Estimates from a network trained on simulations (not first-principles results).

Formula  Symmetry  Functional  Plasma frequency [eV]
monoclinic Au₂Sr₃Sb₂  C2/m  ML-r2SCAN  3.0